{"compound": "Fm-3m Li2O(111) on I4122 CdAs2(100), fit 2", "method": "ML-r²SCAN+rVV10 with HSE06 band edges", "ΔEv (Li2O relative to CdAs2) [eV]": -1.8}
{"compound": "BiOI (001) covered by ScPdSb (110)", "method": "ML-r²SCAN+rVV10 with HSE06 band edges", "ΔEv (ScPdSb relative to BiOI) [eV]": 2.7}
{"compound": "InP (111)B covered by MgI2 (0001), coincidence cell 3", "method": "ML-r²SCAN+rVV10 with HSE06 band edges", "ΔEv (MgI2 relative to InP) [eV]": -2.3}
{"compound": "Ag2GeS3 (100) covered by ZnCN2 (110)", "method": "ML-r²SCAN+rVV10 with HSE06 band edges", "ΔEv (ZnCN2 relative to Ag2GeS3) [eV]": -1.1}
{"compound": "F-43m ZnTe(110) on Fm-3m CeO2(110)", "method": "ML-r²SCAN+rVV10 with HSE06 band edges", "ΔEv (ZnTe relative to CeO2) [eV]": 2.5}
{"compound": "BiOBr (001) covered by CdF2 (111), coincidence cell 2", "method": "ML-r²SCAN+rVV10 with HSE06 band edges", "ΔEv (CdF2 relative to BiOBr) [eV]": -1.4}
{"compound": "GaAs (110) covered by NbRuSb (100)", "method": "ML-r²SCAN+rVV10 with HSE06 band edges", "ΔEv (NbRuSb relative to GaAs) [eV]": -0.1}
{"compound": "MgGeN2 (010) covered by GaP (100)", "method": "ML-r²SCAN+rVV10 with HSE06 band edges", "ΔEv (GaP relative to MgGeN2) [eV]": 1.5}